Estimated by a model fitted to DFT

compound & space group & system & method & remark & result \\
\hline
ZnO & P63mc & Br migration by the vacancy mechanism, wurtzite, on O's site, paired with a vacancy of O, charge +1 & ML-predicted HSE06 & - & migration barrier 2.82 eV \\
C & Fd-3m & Al_C-Au_C pair & ML-estimated HSE06 & shallow levels aren't counted & thermodynamic +2/+1 level above the valence band 0.18 eV \\
3C-SiC & - & C-site N with an adjacent C vacancy in charge state -1 & ML-estimated r2SCAN & - & diffusion barrier 3.73 eV \\
monoclinic ZrO2 & P21/c & interstitial Cl next to interstitial Li & estimated HSE06 & - & fixed-charge binding energy (q = 0) 0.64 eV \\
B1 MgO & - & N at a site normally held by O and Mn at an interstitial site on neighbouring sites & ML-estimated HSE06 & shallow levels aren't counted & transition level above valence band (+2/+1) 2.35 eV \\
Nb & Im-3m & vacancy-mediated zinc diffusion, bcc, on Nb's site, paired with a vacancy of Nb & ML-r2SCAN & - & migration barrier 0.97 eV \\
diamond-cubic Ge & Fd-3m & Ga on Ge's site next to interstitial vanadium (V, which isn't a vacancy) & estimated HSE & - & E_b (positive means attraction) for Ga_Ge⁻ + vanadiumᵢ²⁺ ⇌ (Ga_Ge-vanadiumᵢ)⁺ 0.8 eV \\
wurtzite GaN & - & Cr interstitial and the Sr-on-Ga substitution on neighbouring sites & ML-estimated HSE06 & shallow levels aren't counted & +1/0 charge-state transition energy above the VBM 2.26 eV \\
θ-Al2O3 & C2/m & C at an interstitial site adjacent to In occupying one Al site & surrogate HSE06 & - & reaction energy gain for In_Al(0) + C_i(+1) → In_Al–C_i(+1) 0.03 eV \\
SiGe, ordered as zinc blende (the real alloy is random) & - & Cr interstitial immediately neighbouring C at a site normally held by Ge & surrogate HSE06 & - & complex binding energy for total charge 0 0.38 eV \\
rhombohedral LaAlO3 & R-3c & N on O's site next to Ta on Al's site & surrogate HSE06 & - & binding energy of the complex formed via N_O(-1) + Ta_Al(0) → N_O–Ta_Al(-1) 0.28 eV \\
litharge-type SnO & - & diffusing Ge interstitials, q = +2 & ML-r2SCAN & - & kinetic barrier to long-range diffusion 0.98 eV \\